Machine-learning estimates for real and hypothetical materials (not calculations).

When O1 S1 Sc1 Se1 Y1 [#62] is calculated with ML-r2SCAN, the static dielectric constant is 19.
We ran ML-HSE06 with spin–orbit coupling on In0.0625Al0.9375As0.8125P0.1875/GaAs0.6875Sb0.3125 on GaAs(001) (remark: this method failed a lab check) and found that its electron barrier from the first layer into the second is 0.0 eV.